Estimates for ideal, clean interfaces

Fddd TiGe2(111) on Pm-3m BaSnO3(110) | surrogate r2SCAN+rVV10 (remark: this method failed a lab check: work of separation) | ideal work of separation: 1.42 J/m^2
Fddd TiGe2(111) on Fm-3m InTe(111) | surrogate r2SCAN+rVV10 | ideal work of separation: 0.99 J/m^2
P63/mmc Sr(10-10) on P63/mmc BaAgSb(0001) | surrogate r2SCAN+rVV10 (remark: this method failed a lab check: work of separation) | ideal work of separation: 0.79 J/m^2
half-Heusler ZrCoBi(110) with a bcc W(110) overlayer | surrogate r2SCAN+rVV10 (remark: this method failed a lab check: work of separation) | ideal work of separation: 4.07 J/m^2
cubic CoGa(111) with a γ′-Cu3Al(100) overlayer | surrogate r2SCAN+rVV10 | ideal work of separation: 3.41 J/m^2
hexagonal Ru(0001) with an orthorhombic V6Si5(110) overlayer | surrogate r2SCAN+rVV10 | ideal work of separation: 5.14 J/m^2
cubic Ir3Ge7(110) with a cubic Sr3SnO(110) overlayer | surrogate r2SCAN+rVV10 | ideal work of separation: 1.68 J/m^2
δ-NbN(100) with a hexagonal TiSe(10-10) overlayer | surrogate r2SCAN+rVV10 | ideal work of separation: 0.97 J/m^2
Immm LiC(101) on Pm-3m ScF3(110) | surrogate r2SCAN+rVV10 | ideal work of separation: 0.42 J/m^2
Fmmm Rb2P3(111) on R3c Ag3AsS3(11-20) | surrogate r2SCAN+rVV10 | ideal work of separation: 0.81 J/m^2
orthorhombic GdAlO3(001) with a monoclinic ZrSe3(001) overlayer | surrogate r2SCAN+rVV10 | ideal work of separation: 0.55 J/m^2
δ-Ni2Si(100) with an α-Ga(001) overlayer | surrogate r2SCAN+rVV10 | ideal work of separation: 2.8 J/m^2